- LaMnTlSi3O9 (P-1), (010) facet: ML-r²SCAN ionization energy 5.20 eV
- La2Sb/c-BN(110): ML-r2SCAN with HSE06 band edges (remark: this method failed a lab check) n-type Schottky barrier height 2.30 eV